According to an ML model of a learned potential, amorphous As15Ge6Si6Se73 has a ρ_mass of 3.92 g/cc.